Surrogate-model predictions

Ta2B(101) (I4/mcm) grown on Ag(111) (Fm-3m) by estimated r2SCAN+rVV10 => work of separation 2.7 J m-2
GaP(111)A (F-43m) grown on PbSe(111) (Fm-3m) by estimated r2SCAN+rVV10 => work of separation 0.7 J m-2
CdSe(11-20) (P6_3mc) grown on CdSnAs2(110) (I-42d) by estimated r2SCAN+rVV10 => work of separation 0.5 J m-2
NbRh3(100) (Pm-3m) grown on ZnS(100) (F-43m) by estimated r2SCAN+rVV10 (remark: this method failed a lab check: work of separation) => work of separation 2.7 J m-2
Fm-3m Al(100) on P-3m1 Sb2Te(0001) by estimated r2SCAN+rVV10 => work of separation 0.7 J m-2
TaNi2(110) (I4/mmm) grown on MgMoN2(10-10) (P6_3/mmc) by estimated r2SCAN+rVV10 (remark: this method failed a lab check: work of separation) => work of separation 2 J m-2
Co(0001) (P6_3/mmc) grown on CaPdF6(10-11) (R-3) by estimated r2SCAN+rVV10 (remark: this method failed a lab check: work of separation) => work of separation 2.5 J m-2
InTe(100) (Fm-3m) grown on CuInTe2(001) (I-42d) by estimated r2SCAN+rVV10 (remark: this method failed a lab check: work of separation) => work of separation 0.6 J m-2
Cr(110) (Im-3m) grown on Ag(111) (Fm-3m) by estimated r2SCAN+rVV10 => work of separation 2.9 J m-2
P42/mnm TiO2(101) on I-42m Cu2ZnSiTe4(110) by estimated r2SCAN+rVV10 => work of separation 0.5 J m-2
Cu2CdSnTe4(001) (I-42m) grown on OsAs2(101) (Pnnm) by estimated r2SCAN+rVV10 => work of separation 1.3 J m-2
LuNbO4(110) (C2/c) grown on RbTbSe2(10-14) (R-3m) by estimated r2SCAN+rVV10 => work of separation 0.8 J m-2